Crystal & Space group & System & Functional & Remark & Result \\
\hline
Mg in Ta at 400 K & - & - & ML-r²SCAN & - & free energy of segregation to grain boundaries -0.64 eV \\
Ni$_5$Ru & P$\bar{6}$2m, No. 189 & - & ML-r²SCAN & - & resistivity at 300 K 17.6 μΩ cm \\
Ga$_2$InP$_3$ & Cc, No. 9 & indium antisite on the gallium site, at the chemical potential limit most favorable to the defect & ML-r²SCAN with HSE06 band edges & further charges may be stable & formation energy with Fermi level in mid gap 0.06 eV \\
Pd$_3$ScSn$_3$Tm$_4$Zn & P4/mmm, No. 123 & - & ML-r²SCAN & - & shear modulus 43.1 GPa \\
Ge$_2$S$_9$Sr$_2$Te$_3$ & C2/m, No. 12 & 300 K & ML-r²SCAN+rVV10 & - & isotopically pure lattice thermal conductivity 0.80 W/(m K) \\
YAg4Ga3(SO4)8 & C2/m & - & ML-r²SCAN & without LO-TO splitting & highest zone-center phonon 1283 cm-1 \\
GeNiO$_3$ & C2/c, No. 15 & - & ML-r²SCAN+U & - & hole mass 4.7 m_e \\
(1 0 $\bar{2}$)-oriented BiS$_4$SiTl surface & P2$_1$/c, No. 14 & from the bulk band edges & ML-HSE06 & - & ionization potential 5.99 eV \\
plutonium diboride (PuB$_2$) & P6/mmm, No. 191 & neutral plutonium-site vacancy, Pu-rich & ML-r²SCAN & - & formation energy 3.85 eV \\
PtSn on CdZnTe2(001) & - & - & ML-r²SCAN with HSE06 band edges & this method failed a lab check & electron barrier 0.69 eV \\
melt-quenched amorphous germanium-arsenic-tellurium-selenium (30 at.% Ge, 30 at.% As, 12 at.% Te and 28 at.% Se) & - & - & ML-r²SCAN+D3 & a learned potential made the glass & predicted gap without tail states 1.25 eV \\
interface of In$_{0.6875}$Al$_{0.3125}$P with In$_{0.125}$Al$_{0.125}$Ga$_{0.75}$Sb, strained to InP (001) & - & - & ML-HSE06 + spin-orbit coupling & this method failed a lab check & hole barrier from the first layer into the second -1.32 eV \\
V3Cr3O10F6 & Cc & - & ML-r²SCAN+U & - & predicted band gap 0.19 eV \\
orthorhombic dinickel silicide (100) on triclinic In$_4$Sn$_3$O$_{12}$(001) & - & - & ML-r²SCAN+rVV10 & this method failed a lab check & work of separation 2.22 J/m² \\
melt-quenched amorphous Si-Al-Y-O (cation ratio Si:Al:Y = 75:13:12) & - & - & ML-r²SCAN & a learned potential made the glass & formation energy -3.03 eV/atom \\
BaTe$_4$Y$_2$ & Pnma, No. 62 & neutral barium-site vacancy, Ba-rich & ML-r²SCAN+rVV10 & - & formation energy 5.71 eV \\
Hf$_2$Ir$_3$Ni & R$\bar{3}$m, No. 166 & - & ML-r²SCAN & - & formation energy -0.75 eV/atom \\
lead(111)/Li-terminated lithium aluminate (101) interface & - & - & ML-r²SCAN+rVV10 with HSE06 band edges & - & electron barrier 2.81 eV \\
interface of InAs$_{0.4375}$P$_{0.5625}$ with Zn$_{0.375}$Mg$_{0.625}$Se, strained to InP (001) & - & - & ML-HSE06 + spin-orbit coupling & this method failed a lab check & hole barrier from the first layer into the second 1.22 eV \\
barium sulfide (BaS) & Fm$\bar{3}$m, No. 225 & (1 1 0) surface, from the bulk band edges & ML-r²SCAN+U & - & ionization potential 4.59 eV \\
Ac$_2$H$_4$S & R$\bar{3}$m, No. 166 & - & ML-r²SCAN & - & formation energy -1.20 eV/atom \\
CHfO$_4$ & Cmmm, No. 65 & aluminum atom occupying a carbon lattice site & an ML model of the study of a defect (r²SCAN, against HSE06's band edges, with one trapped carrier's self-interaction removed) & further charges may be stable & defect's formation energy in mid-gap, under the growth that favours it 1.39 eV \\
amorphous Sn57Zn25Ge18 oxide & - & - & ML-r²SCAN+rVV10 & a learned potential made the glass & density 6.03 g/cm³ \\
In0.125Al0.875P/In0.1875Al0.8125As0.3125P0.6875 on In0.4375Ga0.5625P(001) & - & - & ML-HSE06 + spin-orbit coupling & this method failed a lab check & hole barrier from the first layer into the second -0.14 eV \\
GaIn$_7$Sb$_8$ & F$\bar{4}$3m, No. 216 & Ga/In site exchange, charge: 0 & ML-r²SCAN+rVV10 & - & energy to exchange two nearby atoms -0.15 eV \\
interface of Al$_{0.5}$Ga$_{0.5}$P with germanium, strained to GaAs (001) & - & - & ML-HSE06 + spin-orbit coupling & this method failed a lab check & electron barrier from the first layer into the second 0.18 eV \\
Te in Cu at 650 K & - & - & ML-r²SCAN & - & free energy of segregation to grain boundaries -0.94 eV \\
SrFe2In9 & P6/mmm & - & ML-r²SCAN & - & plasma frequency 2.47 eV \\
SrRuO3 & Pnma & - & ML-r²SCAN & - & plasma frequency 2.76 eV \\
diamond(111)/Mn$_5$Si$_3$ interface & - & - & ML-r²SCAN & - & interface energy 4.34 J/m² \\
Ca2ZnPN & P21/m & - & ML-r²SCAN & - & formation energy -1.04 eV/atom \\
BaRhAgH6 & Pbca & - & ML-r²SCAN & - & formation energy -0.36 eV/atom \\